## LaOBr [No. 129], (101) face
ML-r²SCAN results
E_vac − E_VBM: 6.4 eV

## BaO(100) (Fm-3m)/K2Se3(110) (Cmc21) junction
ML-r²SCAN+rVV10 results
remark: this method failed a lab check
work of separation W_sep: 0.3 J m-2

## Gd4H24IrPt3 [No. 1], V_H migration, ion charge: 2, path: the easiest
ML-HSE06 on a learned potential's paths results
migration energy ΔEm: 0.5 eV

## Na3PaS4 [Cmmm], Mn on Pa's site, in the growth that favours it most
ML-r²SCAN+rVV10 with HSE06 band edges results
remark: further charges may be stable
E_form (EF at midgap): 0.6 eV